| formula | symmetry | method | remark | result |
|---|---|---|---|---|
| cubic La$_2$O$_3$(110) with a MgAu(100) overlayer | - | ML-r2SCAN+rVV10 with HSE06 band edges | this method failed a lab check | φ$_{Bn}$ 1.1 eV |
| YHf2Si6 | I4/m | ML-PBEsol | - | predicted band gap E$_g$ 0.0 eV |
| barium lutetium gold telluride (BaLuAuTe$_3$) | #63 | ML-r2SCAN | - | high-frequency dielectric constant ε$_∞$ (r2SCAN) 9 |
| Y$_{34.6}$Nb$_{3.8}$O$_{61.5}$ glass | - | ML-r2SCAN+rVV10 | a learned potential made the glass | density ρ 5.1 g/cm^3 |